lanthanum lutetium oxide/Ba₀.₅Ca₀.₅SnO₃ heterojunction, coherently strained to (001)-oriented Ba₀.₅Sr₀.₅ZrO₃ / an ML model of a dielectric-dependent hybrid with spin–orbit coupling (remark: this method failed a lab check) / valence band step from the second layer to the first layer 0.95 eV
β-(Al₀.₃₇₅Ga₀.₆₂₅)₂O₃/β-(Al₀.₇₅Ga₀.₂₅)₂O₃ heterojunction, coherently strained to (001)-oriented β-Ga₂O₃ / an ML model of a dielectric-dependent hybrid with spin–orbit coupling (remark: this method failed a lab check) / valence band step from the second layer to the first layer 0.23 eV
Sr0.5Pb0.5GeO3/NaSbO3 on YInO3(001) / an ML model of a dielectric-dependent hybrid with spin–orbit coupling (remark: this method failed a lab check) / valence band step from the second layer to the first layer 1.38 eV
lanthanum lutetium oxide/strontium stannate heterojunction, coherently strained to (001)-oriented GdScO₃ / an ML model of a dielectric-dependent hybrid with spin–orbit coupling (remark: this method failed a lab check) / valence band step from the second layer to the first layer 1.25 eV
K0.5Ag0.5Nb0.5Sb0.5O3/Sr0.5Pb0.5SnO3 on KTaO3(001) / an ML model of a dielectric-dependent hybrid with spin–orbit coupling (remark: this method failed a lab check) / valence band step from the second layer to the first layer -0.51 eV
β-(Al₀.₂₅Ga₀.₇₅)₂O₃/β-AlIn₀.₅Ga₀.₅O₃ heterojunction, coherently strained to (2̄01)-oriented β-Ga₂O₃ / an ML model of a dielectric-dependent hybrid with spin–orbit coupling (remark: this method failed a lab check) / valence band step from the second layer to the first layer -0.26 eV
Sr₀.₅Ca₀.₅HfO₃/Ba₀.₅Ca₀.₅TiO₃ heterojunction, coherently strained to (001)-oriented SrSn₀.₇₅Ti₀.₂₅O₃ / an ML model of a dielectric-dependent hybrid with spin–orbit coupling (remark: this method failed a lab check) / valence band step from the second layer to the first layer -0.73 eV
sodium niobate/sodium tantalate heterojunction, coherently strained to (001)-oriented K₀.₅Na₀.₅Ta₀.₅Nb₀.₅O₃ / an ML model of a dielectric-dependent hybrid with spin–orbit coupling (remark: this method failed a lab check) / valence band step from the second layer to the first layer 0.23 eV
KTa₀.₅Sb₀.₅O₃/Ba₀.₅Sr₀.₅TiO₃ heterojunction, coherently strained to (001)-oriented SrTi₀.₅Ge₀.₅O₃ / an ML model of a dielectric-dependent hybrid with spin–orbit coupling (remark: this method failed a lab check) / valence band step from the second layer to the first layer -0.95 eV
lead titanate/lanthanum indate heterojunction, coherently strained to (001)-oriented SrTiO₃ / an ML model of a dielectric-dependent hybrid with spin–orbit coupling (remark: this method failed a lab check) / valence band step from the second layer to the first layer 0.94 eV
lanthanum aluminate/LaSc₀.₇₅In₀.₂₅O₃ heterojunction, coherently strained to (001)-oriented LaSc₀.₇₅In₀.₂₅O₃ / an ML model of a dielectric-dependent hybrid with spin–orbit coupling (remark: this method failed a lab check) / valence band step from the second layer to the first layer 0.19 eV
strontium zirconate/lanthanum indate heterojunction, coherently strained to (001)-oriented Sr₀.₅Pb₀.₅Hf₀.₅Sn₀.₅O₃ / an ML model of a dielectric-dependent hybrid with spin–orbit coupling (remark: this method failed a lab check) / valence band step from the second layer to the first layer -0.69 eV
β-Al1.25Ga0.75O3/β-Al0.75Ga1.25O3 on β-Al1.5In0.25Ga0.25O3(001) / an ML model of a dielectric-dependent hybrid with spin–orbit coupling (remark: this method failed a lab check) / valence band step from the second layer to the first layer -0.14 eV
potassium tantalate/lanthanum indate heterojunction, coherently strained to (001)-oriented KTaO₃ / an ML model of a dielectric-dependent hybrid with spin–orbit coupling (remark: this method failed a lab check) / valence band step from the second layer to the first layer -0.28 eV
BiAl₀.₇₅Sc₀.₂₅O₃/strontium stannate heterojunction, coherently strained to (001)-oriented SrTiO₃ / an ML model of a dielectric-dependent hybrid with spin–orbit coupling (remark: this method failed a lab check) / valence band step from the second layer to the first layer 1.46 eV
β-(In₀.₂₅Ga₀.₇₅)₂O₃/β-Ga₂O₃ heterojunction, coherently strained to (010)-oriented β-Al₀.₅Ga₁.₅O₃ / an ML model of a dielectric-dependent hybrid with spin–orbit coupling (remark: this method failed a lab check) / valence band step from the second layer to the first layer 0.09 eV
calcium hafnate/lanthanum gallate heterojunction, coherently strained to (001)-oriented SrTiO₃ / an ML model of a dielectric-dependent hybrid with spin–orbit coupling (remark: this method failed a lab check) / valence band step from the second layer to the first layer -0.28 eV
Ba₀.₅Pb₀.₅SnO₃/lead titanate heterojunction, coherently strained to (001)-oriented CaSnO₃ / an ML model of a dielectric-dependent hybrid with spin–orbit coupling (remark: this method failed a lab check) / valence band step from the second layer to the first layer -1.04 eV
strontium titanate/K₀.₅Na₀.₅TaO₃ heterojunction, coherently strained to (001)-oriented NdGaO₃ / an ML model of a dielectric-dependent hybrid with spin–orbit coupling (remark: this method failed a lab check) / valence band step from the second layer to the first layer 0.49 eV
β-AlIn₀.₅Ga₀.₅O₃/β-AlGaO₃ heterojunction, coherently strained to (001)-oriented β-AlIn₀.₂₅Ga₀.₇₅O₃ / an ML model of a dielectric-dependent hybrid with spin–orbit coupling (remark: this method failed a lab check) / valence band step from the second layer to the first layer 0.19 eV
β-Ga₂O₃/β-(Al₀.₆₂₅Ga₀.₃₇₅)₂O₃ heterojunction, coherently strained to (010)-oriented β-Ga₂O₃ / an ML model of a dielectric-dependent hybrid with spin–orbit coupling (remark: this method failed a lab check) / valence band step from the second layer to the first layer 0.06 eV
sodium antimonate/PbTi₀.₇₅Ge₀.₂₅O₃ heterojunction, coherently strained to (001)-oriented CaZr₀.₅Ge₀.₅O₃ / an ML model of a dielectric-dependent hybrid with spin–orbit coupling (remark: this method failed a lab check) / valence band step from the second layer to the first layer -2.07 eV
β-(Al₀.₆₂₅Ga₀.₃₇₅)₂O₃/β-(Al₀.₂₅Ga₀.₇₅)₂O₃ heterojunction, coherently strained to (010)-oriented β-Al₁.₂₅In₀.₅Ga₀.₂₅O₃ / an ML model of a dielectric-dependent hybrid with spin–orbit coupling (remark: this method failed a lab check) / valence band step from the second layer to the first layer -0.16 eV
KTa₀.₅Sb₀.₅O₃/lead metastannate heterojunction, coherently strained to (001)-oriented LaScO₃ / an ML model of a dielectric-dependent hybrid with spin–orbit coupling (remark: this method failed a lab check) / valence band step from the second layer to the first layer -0.84 eV
β-AlIn₀.₅Ga₀.₅O₃/β-(In₀.₂₅Ga₀.₇₅)₂O₃ heterojunction, coherently strained to (001)-oriented β-Al₀.₇₅In₀.₂₅GaO₃ / an ML model of a dielectric-dependent hybrid with spin–orbit coupling (remark: this method failed a lab check) / valence band step from the second layer to the first layer -0.13 eV
lead titanate/BaSn₀.₅Ge₀.₅O₃ heterojunction, coherently strained to (001)-oriented PrScO₃ / an ML model of a dielectric-dependent hybrid with spin–orbit coupling (remark: this method failed a lab check) / valence band step from the second layer to the first layer 1.25 eV
sodium antimonate/Ba₀.₅Pb₀.₅Hf₀.₇₅Sn₀.₂₅O₃ heterojunction, coherently strained to (001)-oriented KSbO₃ / an ML model of a dielectric-dependent hybrid with spin–orbit coupling (remark: this method failed a lab check) / valence band step from the second layer to the first layer -1.12 eV
PbZrO3/Sr0.5Ba0.5TiO3 on BaZrO3(001) / an ML model of a dielectric-dependent hybrid with spin–orbit coupling (remark: this method failed a lab check) / valence band step from the second layer to the first layer 0.27 eV
Ba0.5Ca0.5Zr0.25Sn0.75O3/Sr0.5Pb0.5TiO3 on SrTiO3(001) / an ML model of a dielectric-dependent hybrid with spin–orbit coupling (remark: this method failed a lab check) / valence band step from the second layer to the first layer -1.80 eV
β-(Al₀.₂₅Ga₀.₇₅)₂O₃/β-(Al₀.₆₂₅Ga₀.₃₇₅)₂O₃ heterojunction, coherently strained to (2̄01)-oriented β-Ga₂O₃ / an ML model of a dielectric-dependent hybrid with spin–orbit coupling (remark: this method failed a lab check) / valence band step from the second layer to the first layer 0.25 eV
BaHf₀.₇₅Ti₀.₂₅O₃/lead metastannate heterojunction, coherently strained to (001)-oriented NdScO₃ / an ML model of a dielectric-dependent hybrid with spin–orbit coupling (remark: this method failed a lab check) / valence band step from the second layer to the first layer -0.72 eV
β-(Al₀.₇₅In₀.₂₅)₂O₃/β-(Al₀.₇₅Ga₀.₂₅)₂O₃ heterojunction, coherently strained to (001)-oriented β-Al₁.₅In₀.₂₅Ga₀.₂₅O₃ / an ML model of a dielectric-dependent hybrid with spin–orbit coupling (remark: this method failed a lab check) / valence band step from the second layer to the first layer 0.14 eV